Estimates for ideal, clean interfaces

ML-predicted r²SCAN+rVV10 predicts that orthorhombic SrZrO₃(001)/LaInO₃(100) has a work of separation of 2.85 J/m².
ML-predicted r²SCAN+rVV10 predicts that Cmc21 K2Se3(010) on P-3m1 Cs2PtC2(10-10) has a work of separation of 0.48 J/m².